Machine-learning estimates, not calculations

crystal  symmetry  case  method  remark  result
tetragonal SnO  -  nearest-neighbor pair of La substituting for Sn and K replacing a Sn atom  estimated HSE06  shallow levels aren't counted  transition level above valence band (0/-2) 0.61 eV
ZnSe  -  Mn interstitial in charge state +3, zinc-blende  ML-r2SCAN  -  migration barrier 0.83 eV
BN  F-43m  Be_B-Y_B complex  ML-predicted HSE06  -  binding energy for Be_B(-1) + Y_B(0) → Be_B–Y_B(-1) -0.12 eV
Hf0.5Zr0.5O2 in hafnia's polar orthorhombic form, with Hf and Zr in alternate (001) planes  -  B replacing a Zr atom next to a Mg atom occupying a Hf site  ML-estimated HSE06  shallow levels aren't counted  thermodynamic charge transition level (-3/-5) from the valence band 5.58 eV
bixbyite In2O3  -  O at an interstitial site and the Na_In substitutional defect on neighbouring sites  surrogate HSE06  shallow levels aren't counted  +2/+1 charge-state transition energy above the VBM 0.43 eV
θ-Al2O3  -  complex of cadmium on the aluminum site and a Li_i interstitial  ML-predicted HSE06  shallow levels aren't counted  distance of the 0/-2 level below the conduction band 0.06 eV
rhombohedral LaAlO3  -  B in place of one Al atom paired with Sc at an Al site  surrogate HSE06  shallow levels aren't counted  transition level for +1/0 relative to the VBM 0.62 eV
monoclinic HfO2  -  nearest-neighbor pair of substitutional Fe on the Hf sublattice and a Ba_Hf substitution  surrogate HSE06  shallow levels aren't counted  transition level above valence band (-2/-3) 2.29 eV